{"compound": "Y4MnCr2Bi3Pt2", "space_group": "P21/c", "method": "ML-r2SCAN", "remark": "without LO-TO splitting", "highest Γ-point phonon frequency [1/cm]": 216}
{"compound": "Na2MnNp2S6", "space_group": "C2/m", "method": "ML-r2SCANh", "remark": "without LO-TO splitting", "highest Γ-point phonon frequency [1/cm]": 301}
{"compound": "triclinic Ba₂Cs₄O₁₁Ta₂Ti", "space_group": "P1̄, triclinic", "method": "ML-r2SCAN", "remark": "without LO-TO splitting", "highest Γ-point phonon frequency [1/cm]": 858}
{"compound": "orthorhombic Ga₃In₃P₂Sb₄", "space_group": "Pna2₁, orthorhombic", "method": "ML-HSE06", "remark": "without LO-TO splitting", "highest Γ-point phonon frequency [1/cm]": 332}
{"compound": "monoclinic AgInO₈W₂", "space_group": "P2/c, monoclinic", "method": "ML-r2SCAN", "remark": "without LO-TO splitting", "highest Γ-point phonon frequency [1/cm]": 924}
{"compound": "Li2MnO3", "space_group": "R-3c", "method": "ML-HSE06", "remark": "without LO-TO splitting", "highest Γ-point phonon frequency [1/cm]": 694}
{"compound": "triclinic Ca(HPtO₃)₂·H₂O", "space_group": "P1̄, triclinic", "method": "ML-r2SCAN", "remark": "without LO-TO splitting", "highest Γ-point phonon frequency [1/cm]": 3292}
{"compound": "tetragonal As₂FeO₈Sc", "space_group": "I4̄m2, tetragonal", "method": "ML-r2SCAN+U", "remark": "without LO-TO splitting", "highest Γ-point phonon frequency [1/cm]": 923}
{"compound": "tetragonal Co₃NaO₆Rb₂", "space_group": "P4₂/mnm, tetragonal", "method": "ML-r2SCAN+U", "remark": "without LO-TO splitting", "highest Γ-point phonon frequency [1/cm]": 762}
{"compound": "BaCd2Zr2S7", "space_group": "Imm2", "method": "ML-r2SCAN", "remark": "without LO-TO splitting", "highest Γ-point phonon frequency [1/cm]": 375}
{"compound": "monoclinic Au₂CuF₆", "space_group": "C2/c, monoclinic", "method": "ML-r2SCAN", "remark": "without LO-TO splitting", "highest Γ-point phonon frequency [1/cm]": 537}
{"compound": "KLaTiO4", "space_group": "P4/nmm", "method": "ML-r2SCAN", "remark": "without LO-TO splitting", "highest Γ-point phonon frequency [1/cm]": 830}
{"compound": "orthorhombic O₃ScTm", "space_group": "Pnma, orthorhombic", "method": "ML-r2SCAN+U", "remark": "without LO-TO splitting", "highest Γ-point phonon frequency [1/cm]": 677}
{"compound": "Li5SnP3", "space_group": "C2/c", "method": "ML-r2SCAN", "remark": "without LO-TO splitting", "highest Γ-point phonon frequency [1/cm]": 438}
{"compound": "tetragonal F₆MgRb₂Zn", "space_group": "P4/mmm, tetragonal", "method": "ML-r2SCAN+rVV10", "remark": "without LO-TO splitting", "highest Γ-point phonon frequency [1/cm]": 480}
{"compound": "K2PtTeSe", "space_group": "P21", "method": "ML-r2SCAN+rVV10", "remark": "without LO-TO splitting", "highest Γ-point phonon frequency [1/cm]": 217}
{"compound": "Y3LuCuBiO8", "space_group": "P1", "method": "ML-r2SCAN", "remark": "without LO-TO splitting", "highest Γ-point phonon frequency [1/cm]": 622}
{"compound": "Li2GaBS4", "space_group": "I-4", "method": "ML-r2SCAN+rVV10", "remark": "without LO-TO splitting", "highest Γ-point phonon frequency [1/cm]": 624}
{"compound": "monoclinic As₂GeSr₂", "space_group": "P2₁/c, monoclinic", "method": "ML-r2SCAN", "remark": "without LO-TO splitting", "highest Γ-point phonon frequency [1/cm]": 273}
{"compound": "orthorhombic Gd₄N₂Te₃", "space_group": "Pnma, orthorhombic", "method": "ML-r2SCAN+rVV10", "remark": "without LO-TO splitting", "highest Γ-point phonon frequency [1/cm]": 628}
{"compound": "monoclinic Nb₄O₅P₄S₁₅", "space_group": "Cc, monoclinic", "method": "ML-r2SCAN", "remark": "without LO-TO splitting", "highest Γ-point phonon frequency [1/cm]": 957}
{"compound": "monoclinic Au₂F₈Mn", "space_group": "P2₁/c, monoclinic", "method": "ML-r2SCAN+U", "remark": "without LO-TO splitting", "highest Γ-point phonon frequency [1/cm]": 610}
{"compound": "MgTiVO4", "space_group": "Imma", "method": "ML-r2SCAN+U", "remark": "without LO-TO splitting", "highest Γ-point phonon frequency [1/cm]": 654}
{"compound": "MnRhZrO5", "space_group": "R-3m", "method": "ML-r2SCAN+U", "remark": "without LO-TO splitting", "highest Γ-point phonon frequency [1/cm]": 712}